# Output of a DFT surrogate for possibly hypothetical materials (not first-principles results)

formula; symmetry; case; theory; result
MoFe8Al2Ta2Y; P3m1, trigonal; -; ML-r2SCAN meta-GGA; permittivity at 633 nm (ε1) 1.4
LiWO3; R3c; -; ML-r2SCAN meta-GGA; states at Fermi level 0.236 per eV per atom
MoCaO4; I-4, tetragonal; -; ML-DD-r2SCANH with spin-orbit coupling; excess of the least direct gap over the band gap by DD-r2SCANH 0.047 eV
Fr6HCl3F2; C2/m, monoclinic; -; ML-r2SCAN+rVV10 shifted to the HSE06 gap; refractive index at 589 nm 1.67
RuMg3Nb4; Pmmm, orthorhombic; -; ML-r2SCAN meta-GGA; highest plasma frequency 4.64 eV
HgWTi2; P4/mmm, tetragonal; -; ML-r2SCAN meta-GGA; reflectance (550 nm) 54.9 %
ScSbO4; P21/c, monoclinic; -; ML-r2SCAN meta-GGA; vibrational free energy (100 K) 72.5 meV/atom
Al3LiRb2F12; R-3m, rhombohedral; -; ML-HSE06 hybrid DFT; electronic polarisability 13.1 Å³ per formula unit
Be4ZnSe4S; P21, monoclinic; (100)-oriented surface; ML-r2SCAN+rVV10; predicted gap at face 3.20 eV
Ca3Pt2Zn2Sb4; P-3m1; -; ML-r2SCAN meta-GGA; permittivity at 633 nm (ε2) 10.0
Cu2FeCd2TaO9; P21/c, monoclinic; -; ML-r2SCAN+U and HSE06; total infrared intensity 18266 km/mol
P63mc BeO(10-10) on top of Pnna BiNbO4(010); -; -; ML-r2SCAN+rVV10; interface dipole 1.28 eV
Zn6Pt5Ir; P2/m, monoclinic; -; ML-r2SCAN meta-GGA; permittivity at 633 nm (ε2) 15.6
YbY6Zn6Cu6; P2; -; ML-r2SCAN meta-GGA; lowest plasma frequency 2.38 eV
B8H12Br4; P21/c, monoclinic; -; ML-r2SCAN meta-GGA; r2SCAN gap without the coupling 4.95 eV
Sb2O6Te; P21212, orthorhombic; -; ML-r2SCAN+rVV10 and r2SCAN; largest harvesting figure 0.79 GPa
TiSr4N4; P-4m2, tetragonal; -; ML-r2SCAN meta-GGA; predicted least direct gap slope with log volume -1.94 eV
Mo4Pd3V4; C2/m, monoclinic; -; ML-r2SCAN meta-GGA; interband ε2 (1 eV) 62
Ta2RhTe5; Cmcm; -; ML-r2SCAN+rVV10; resistivity times mean free path along best axis 24.3 ×10⁻¹⁶ Ω m²
Ga4YPr32La3; Immm, orthorhombic; -; ML-r2SCAN meta-GGA; interband ε2 (2 eV) 22.2
Y3PdP3Ge2; P-62m; -; ML-r2SCAN meta-GGA; reflectance (650 nm) 44.8 %
Al2TiSi; I4/mmm, tetragonal; -; ML-r2SCAN meta-GGA; reflectance (dip in reflectance) 53.7 %
Mn4EuSb12; Im-3, cubic; -; ML-r2SCAN meta-GGA; elastic constant (C44) 26.4 GPa
CuTi6Te2; P-62m, hexagonal; -; ML-r2SCAN meta-GGA; resistivity times mean free path along worst axis 69 ×10⁻¹⁶ Ω m²